Sr2YIn3Rh3 in P-62m, #189 by ML-r2SCAN meta-GGA => bulk elastic modulus 76 GPa
Y2C on InGaAs2(110) by ML-r²SCAN with HSE06 band edges (remark: this method failed a lab check) => electron barrier height -0.21 eV
PbSnO3/BiScO3 interface, pseudomorphic on La0.5Y0.5Al0.25Sc0.75O3(001) by an ML model of a dielectric-dependent hybrid + spin-orbit coupling (remark: this method failed a lab check) => valence-band edge of PbSnO3 above that of BiScO3 -0.29 eV
Cu4VTe4 in I-42m, #121 by ML-r²SCAN+rVV10 => bulk elastic modulus 58 GPa